ML-r2SCAN gives SmNiSn (space group P-62m) a lowest plasmon energy of 14.3 eV. ML-r2SCAN predicts that YCo3Si2 (space group C2/m) has a lowest plasmon energy of 18.5 eV. ML-r2SCAN gives Y2CoSi8 (space group P4/mmm) a lowest plasmon energy of 17.8 eV. ML-r2SCAN gives Sc5MgAl4 (space group I4/m) a lowest plasmon energy of 13.9 eV. ML-r2SCAN gives LaSc4Ge5 (space group P4/mmm) a lowest plasmon energy of 15.0 eV. ML-r2SCAN predicts that F2Au6Sr (space group P-3m1) has a lowest plasmon energy of 9.3 eV. ML-r²SCAN+rVV10 predicts that La2CuAuAs2 (space group P-6m2) has a lowest plasmon energy of 13.2 eV. ML-r2SCAN predicts that Ag8Ru8O27 (space group Pm) has a lowest plasmon energy of 9.6 eV. ML-r2SCAN gives La4Ni3Zn (space group Pmm2) a lowest plasmon energy of 11.3 eV. ML-r2SCAN gives K2Au (space group I4/mcm) a lowest plasmon energy of 1.2 eV. ML-r2SCAN gives AlGa3Te4Au2 (space group P-4m2) a lowest plasmon energy of 14.2 eV. ML-r2SCAN predicts that Ca3Zr6In5Co4 (space group Fd-3m) has a lowest plasmon energy of 13.5 eV. ML-r2SCAN predicts that Y4Zn2Ga (space group R-3m) has a lowest plasmon energy of 12.7 eV. ML-r²SCAN+rVV10 gives LaY6Se8 (space group Fm-3m) a lowest plasmon energy of 2.1 eV. ML-r2SCAN gives NaCl-type TbAs a lowest plasmon energy of 13.1 eV. ML-r2SCAN gives MgZrPt4Zn2 (space group P4/mmm) a lowest plasmon energy of 14.2 eV. ML-r2SCAN gives Ir3InB2 (space group Pmma) a lowest plasmon energy of 20.6 eV. ML-r2SCAN gives ZnZr2Ir3 (space group P4/mmm) a lowest plasmon energy of 14.2 eV. ML-r2SCAN gives Mg3GeN (space group Pm-3m) a lowest plasmon energy of 13.0 eV. ML-r2SCAN predicts that HoCuSb2 (space group P4/nmm) has a lowest plasmon energy of 15.7 eV. ML-r2SCAN gives Nb2NiRh (space group P4/mmm) a lowest plasmon energy of 12.6 eV. ML-r2SCAN gives TaNbV4 (space group I4/mmm) a lowest plasmon energy of 11.5 eV. ML-r2SCAN gives LiTa3Os4 (space group Im-3m) a lowest plasmon energy of 18.7 eV. ML-r2SCAN gives SrScPd (space group P4/nmm) a lowest plasmon energy of 9.6 eV. ML-r2SCAN gives Sc12Zn2NiSn2Pt (space group C2/m) a lowest plasmon energy of 13.6 eV. ML-r2SCAN gives Hf2ScRh3 (space group P63mc) a lowest plasmon energy of 12.1 eV. ML-r2SCAN predicts that LaCoC3 (space group I2_13) has a lowest plasmon energy of 13.5 eV. ML-r2SCAN predicts that Sr6La3Er2Ga6O3 (space group P-42m) has a lowest plasmon energy of 11.1 eV. ML-r2SCAN predicts that HfTcMg2 (space group Amm2) has a lowest plasmon energy of 14.3 eV. ML-r2SCAN gives Ti4HfGe3 (space group I4/mcm) a lowest plasmon energy of 18.5 eV. ML-r²SCAN+rVV10 predicts that Y2ThSb3 (space group I4/mmm) has a lowest plasmon energy of 14.6 eV. ML-r2SCAN predicts that CoTa3S6 (space group P6_3/mcm) has a lowest plasmon energy of 22.1 eV.